Neural-network predictions for possibly hypothetical materials:

When SrAlSi5O2N7 (space group P1) is calculated with ML-r2SCAN, the Fröhlich electron-phonon coupling parameter for holes is 6.
We ran ML-r2SCAN on Cs2C2O4 (space group C2) and found that its Fröhlich electron-phonon coupling parameter for holes is 18.
We ran ML-r2SCAN on Ba3Sr3Mg3Sb2AsP3 (space group Cm) and found that its Fröhlich electron-phonon coupling parameter for holes is 1.1.
When LiTaSiO5 (space group Pnma) is calculated with ML-r2SCAN, the Fröhlich electron-phonon coupling parameter for holes is 5.
When Fr3LiIrO4 (space group C2/c) is calculated with ML-r2SCAN, the Fröhlich electron-phonon coupling parameter for holes is 11.
When LuTm3S6 (space group P2_1/m) is calculated with ML-r2SCAN, the Fröhlich electron-phonon coupling parameter for holes is 1.6.
We ran ML-r2SCAN+rVV10 and r2SCAN on ScSCl (space group P63mc) and found that its Fröhlich electron-phonon coupling parameter for holes is 2.0.
When Be6AlN5 (space group P2_1) is calculated with ML-r2SCAN, the Fröhlich electron-phonon coupling parameter for holes is 1.9.
We ran ML-r2SCAN on YAgZrS4 (space group Imma) and found that its Fröhlich electron-phonon coupling parameter for holes is 1.3.
We ran ML-r2SCAN on Ba(Se3)2 (space group P2_1/m) and found that its Fröhlich electron-phonon coupling parameter for holes is 1.5.
We ran ML-r2SCAN on SrLi2TiS4 (space group I222) and found that its Fröhlich electron-phonon coupling parameter for holes is 2.0.
When Sr2ZrO4 (space group C2/m) is calculated with ML-r2SCAN, the Fröhlich electron-phonon coupling parameter for holes is 5.
We ran ML-r2SCAN+rVV10 and r2SCAN on In(MoO3)Br (space group P2_1/c) and found that its Fröhlich electron-phonon coupling parameter for holes is 4.
We ran ML-r2SCAN+rVV10 and r2SCAN on La3HgAs3Se7 (space group Cm) and found that its Fröhlich electron-phonon coupling parameter for holes is 1.2.
When CsRb2Sb3F18 (space group Pnma) is calculated with ML-r2SCAN, the Fröhlich electron-phonon coupling parameter for holes is 31.
We ran ML-r2SCAN on BaTaPO6 (space group P-31c) and found that its Fröhlich electron-phonon coupling parameter for holes is 5.
We ran ML-r2SCAN on PN2H (space group P2_12_12_1) and found that its Fröhlich electron-phonon coupling parameter for holes is 1.8.
We ran ML-r2SCAN on YHf3Ag3Bi2Se12 (space group P-1) and found that its Fröhlich electron-phonon coupling parameter for holes is 1.1.
When KFe2(HPO4)(PO4) (space group P-1) is calculated with ML-r2SCAN, the Fröhlich electron-phonon coupling parameter for holes is 15.
We ran ML-r2SCAN on MgBeSe2 (space group I-42d) and found that its Fröhlich electron-phonon coupling parameter for holes is 1.1.
We ran ML-r2SCAN on Ba(N3)2 (space group P2_1/m) and found that its Fröhlich electron-phonon coupling parameter for holes is 9.
When Y2O2(O2) (space group C2/m) is calculated with ML-r2SCAN, the Fröhlich electron-phonon coupling parameter for holes is 4.
We ran ML-r2SCAN on TlBiS2 (space group P6_3/mmc) and found that its Fröhlich electron-phonon coupling parameter for holes is 0.8.
When Li2AcRhH8 (space group P-3m1) is calculated with ML-r2SCAN, the Fröhlich electron-phonon coupling parameter for holes is 1.9.